Estimates only: a machine-learned model predicted what each named method would give, and no value below is a calculation or measurement. Some random noise has been added.

Entry for a substitutional germanium atom at the plane of contact between Ru and Si(110) (remark: an idealized interface): ML-estimated DFT-r2SCAN solute segregation energy (energy with the dopant at its preferred interface site less that with it in the semiconductor) = -0.1 eV.
Using ML-estimated DFT-r2SCAN, we find that the segregation energy (minimum dopant energy over interface sites minus its energy within the semiconductor) for an interface between WSi2 (MoSi2 type) and Si(100) containing one aluminum atom in an interstitial position (remark: an idealized interface) is about -2.23 eV.
Within the ML-estimated DFT-r2SCAN approximation, the interface segregation energy (lowest-energy interface site minus semiconductor bulk site) for the Zn_Ge substitutional defect at the Ge(111) face beneath a layer of TiSi (remark: an idealized interface) takes the value -0.85 eV.
For the solute segregation energy (energy with the dopant at its preferred interface site less that with it in the semiconductor) of sulfur on the Ge sublattice at the junction of ZrVSi (relaxed from COD 9008332) and Ge(110) (remark: an idealized interface), ML-estimated DFT-r2SCAN yields about -4.2 eV.
For the energy of segregation (dopant at the optimal interface site minus dopant in the semiconductor) for a single nitrogen atom replacing Si where ZrGe meets Si(111) (remark: an idealized interface), the ML-estimated DFT-r2SCAN value is -3.59 eV.
Applied to beryllium on a host lattice site at the buried interface of CuSe2-covered Ge(111) (remark: an idealized interface), ML-estimated DFT-r2SCAN gives the interfacial segregation energy (energy at the preferred interface site, taking the semiconductor interior as zero) as about -0.3 eV.
ML-estimated DFT-r2SCAN | tin at a site normally held by Si at the SiGe(110) face beneath a layer of YB12 (remark: an idealized interface) | energy of segregation (dopant at the optimal interface site minus dopant in the semiconductor) | 0.5 eV
The ML-estimated DFT-r2SCAN functional places the segregation energy per atom (most stable interface position minus a position inside the semiconductor) for substitutional bismuth at the Si(111) face beneath a layer of HfNi2Si2 (remark: an idealized interface) at about -1.2 eV.
We report the ML-estimated DFT-r2SCAN minimum segregation energy (interface minus semiconductor interior, at the most favourable site) for substitutional gallium at the amorphous Al0.6Hf0.4O1.7/SiGe(100) interface (remark: an idealized interface; a learned potential made the glass) as -0.03 eV.
With the ML-estimated DFT-r2SCAN functional, the segregation energy (energy change on moving the dopant from inside the semiconductor to its most stable interface site) for a single phosphorus atom replacing Si at the boundary between Si(110) and a film of Hf (remark: an idealized interface) works out to about -1.8 eV.
ML-estimated DFT-r2SCAN | the chlorine interstitial at the boundary between Si(100) and a film of Hf (remark: an idealized interface) | segregation energy per dopant atom | -1.3 eV
Result for an interstitial copper atom at the boundary between Si(100) and a film of Au3Cu (remark: an idealized interface), ML-estimated DFT-r2SCAN level, solute segregation energy (energy with the dopant at its preferred interface site less that with it in the semiconductor): -0.8 eV.
ML-estimated DFT-r2SCAN predicts the segregation energy (minimum dopant energy over interface sites minus its energy within the semiconductor) for molybdenum at an interstitial site at the interface of Y5Ge3 (Mn5Si3 type) on Ge(111) (remark: an idealized interface) to be about -3.35 eV.
The ML-estimated DFT-r2SCAN functional places the segregation energy (minimum dopant energy over interface sites minus its energy within the semiconductor) for gallium at a site normally held by Si in the interfacial region of ScGe/Si(110) (remark: an idealized interface) at about -1.3 eV.
